Estimates for ideal, clean interfaces

We ran ML-r²SCAN+rVV10 on P21/c As2S3(010) on a P63/mmc SrAgP(0001) substrate and found that its interfacial work of separation is 0.86 J m⁻². We ran ML-r²SCAN+rVV10 on P-3m1 Ag2F(10-10) on a Pca21 CoAsS(120) substrate (remark: this method failed a lab check: work of separation) and found that its interfacial work of separation is 0.97 J m⁻². We ran ML-r²SCAN+rVV10 on Fm-3m Ac(111) on a Pbam Ti9Se2(100) substrate and found that its interfacial work of separation is 2.35 J m⁻². When R-3c Al2O3(01-12) on I41/a SrZnF4(101) is calculated with ML-r²SCAN+rVV10, the interfacial work of separation is 1.82 J m⁻².